Q: What does ML-r2SCAN give for the (041) surface of La$_{2}$Ti$_{3}$O$_{9}$ (space group Cm, no. 8) (from the bulk band edges)?
A: The ionization potential (IP) is 6.38 eV.

Task: estimate the ML-HSE06 result for the (001) surface of SrRuO$_{3}$ (space group P2$_{1}$/m, no. 11) (from the bulk band edges).
Answer: ionization potential (IP) 5.76 eV